Machine-learning estimates (not first-principles results):

Formula, Space group, Case, Method, Remark, Formation energy with Fermi level in mid gap [eV]
ZnBa2Sb2, "Ibam, #72", "Nb replacing Ba, optimal growth conditions for forming the defect", ML-r2SCAN+rVV10 with HSE06 band edges, further charges may be stable, 2.4
CaSr2O3, "P-3m1, #164", "vacancy on the O sublattice, optimal growth conditions for forming the defect", ML-r2SCAN with HSE06 band edges, further charges may be stable, -0.6